Surrogate-model predictions for known or invented materials (not simulated directly):

With ML-HSE06 on a learned potential's paths, we obtain for Mn migration by the vacancy mechanism in Co5MnSe8 (F-43m) (charge: 2, path: the easiest) a migration barrier of 1.30 eV.

With ML-r2SCAN+rVV10, we obtain for a dilute N solute on C's site in C (P63/mmc) a heat of solution from its element of 1.02 eV.

With ML-r2SCAN, we obtain for Sr2O2H2ICl (P3m1, No. 156) a formation energy of -2.17 eV per atom.

With ML-HSE06, we obtain for SnGaS2F19 (P-1, No. 2) an estimated band gap of 7.19 eV.

With ML-r2SCAN, we obtain for the (11-20) surface of Pa7P12N20 (R-3m) a surface energy of 1.10 J/m².

Calculations on the Al2HfC3 (10-1) surface (C2/m, No. 12) with ML-r2SCAN yield a surface energy of 1.32 J/m².

With ML-r2SCAN, we obtain for Ga2In3Al15As20 (Pmn21, No. 31) an electronic permittivity by r2SCAN of 9.1.

With an ML model of a learned potential, we obtain for melt-quenched amorphous Si21.8Ta11.2O57.6N9.4 a density of 4.05 g/cm³.

Calculations on Sc2(NO3)2(N2O4)·2H2O (Cmcm, No. 63) with ML-r2SCAN+rVV10 yield a hole mass of 6.5 m_e.

With ML-r2SCAN with HSE06's shift, we obtain for melt-quenched amorphous Si27.6Ca14.9O32.2N25.3 (remark: a learned potential made the glass; this method failed a lab check) an estimated Tauc gap of 5.10 eV.

Calculations on the (100) surface of ScNbSb (I4/mmm) with ML-r2SCAN yield a surface energy of 1.42 J/m².

With ML-r2SCAN+D3, we obtain for amorphous Ge38As17Te45 (remark: a learned potential made the glass) an estimated gap without tail states of 0.99 eV.

Calculations on yttrium sulfide (P63/m, No. 176) with ML-r2SCAN+rVV10 yield a mean lattice thermal conductivity with one isotope of each element at 300 K by the Boltzmann equation in r2SCAN of 2.71 W/(m K).

Calculations on Na2MgGeO4 (Pc) with ML-HSE06 yield an estimated band gap of 5.28 eV.

With ML-r2SCAN, we obtain for the (31-2) surface of YSc2Zr2O5 (C2/m) a work function of 2.52 eV.

With ML-r2SCAN+rVV10 with HSE06 band edges, we obtain for the SrMg(110)/cubic CdSe(110) contact (remark: this method failed a lab check) an electron barrier of -0.30 eV.

Calculations on the Mn_Mg defect in CdHgMg2Se4 (I-42m, No. 121) (defect formation energy minimized over growth conditions) with ML-r2SCAN+rVV10 with HSE06 band edges (remark: further charges may be stable) yield a formation energy with Fermi level in mid gap of -0.08 eV.

Calculations on a film of Pt3Sn(111) on polar orthorhombic hafnia-structured HfO2(100) with ML-r2SCAN+rVV10 with HSE06 band edges yield an electron barrier of 2.35 eV.

Calculations on O migration by the vacancy mechanism in MgNb2V2O8 (C2) (charge: -2, path: the easiest) with ML-HSE06 on a learned potential's paths yield a migration barrier of 1.04 eV.

With ML-r2SCAN with HSE06 band edges, we obtain for the Sm_Zr defect in ZrBa2O4 (I4/mmm, No. 139) (remark: further charges may be stable; 4f levels left out) a transition level above valence band (0/-1) of 0.94 eV.

Calculations on amorphous Ge29As9Se62 with ML-r2SCAN+D3 (remark: a learned potential made the glass) yield an estimated gap without tail states of 1.64 eV.

Calculations on HgPbRb2O4 (P-42m, No. 111) (at a temperature of 300 K) with ML-r2SCAN yield an isotopically pure lattice thermal conductivity of 1.03 W/(m K).

With ML-r2SCAN, we obtain for a dilute Sb solute in Hf (P63/mmc) a heat of solution from its element of -0.86 eV.

With ML-r2SCAN+rVV10, we obtain for BaTb15Ni7SnSb4 (Cmcm) a plasma frequency of 1.68 eV.

With ML-r2SCAN, we obtain for melt-quenched amorphous La20Al15.3Si3.9O60.8 (remark: a learned potential made the glass) an estimated gap with tail states of 4.17 eV.

With ML-r2SCAN, we obtain for Pd2CoSc3 (R32, No. 155) a formation energy of -0.65 eV per atom.

With ML-r2SCAN, we obtain for Sn3Cu2Sc3 (P-62m, No. 189) a formation energy of -0.51 eV per atom.

Calculations on SbSe2 (C2/m) with ML-HSE06 yield an electronic permittivity of 13.0.

Calculations on the (110) surface of NbW2Cr (F-43m) with ML-r2SCAN yield a work function of 4.63 eV.

With ML-r2SCAN, we obtain for a NbZn3/AlAs(110) Schottky junction an interface energy of 1.15 J/m².

Calculations on the S_F defect in silver tetrafluoroaurate (I4/mcm, No. 140) with ML-HSE06 (remark: further charges may be stable) yield a transition level above valence band (0/-1) of 1.82 eV.

With ML-r2SCAN, we obtain for melt-quenched amorphous Ga/Mg/Zn-doped In2O3 (9 cation % Ga, 7 cation % Mg and 3 cation % Zn) (remark: a learned potential made the glass) a static dielectric constant of 15.3.